Crystal & Space group & System & Method & Diffusion barrier [eV] \\
\hline
CrSb3(PO4)6 & R3 & antimony vacancy (Va_Sb) diffusion, ion charge: 2, path: the easiest & ML-r²SCAN+U on a learned potential's paths & 2.73 \\
wurtzite-stannite Cu2MgSiSe4 & - & copper vacancy (Va_Cu) diffusion, ion charge: 1, path: the easiest & ML-HSE06 on a learned potential's paths & 0.82 \\
magnesium silicon nitride & Pna2_1 & magnesium vacancy (Va_Mg) diffusion, ion charge: 2, path: the easiest & ML-HSE06 on a learned potential's paths & 0.62 \\
Aurivillius-phase strontium bismuth niobium oxide & Cmc2_1 & strontium vacancy (Va_Sr) diffusion, ion charge: 2, path: the easiest & ML-HSE06 on a learned potential's paths & 3.84 \\